Estimates for ideal, clean interfaces

| Formula | Method | Work of separation [J/m²] |
|---|---|---|
| HfMo₂ (110) with a Ta (110) overlayer | surrogate r2SCAN+rVV10 | 4.6 |
| Cu₃Au (100) with a NdGa₂ (0001) overlayer | surrogate r2SCAN+rVV10 | 2.8 |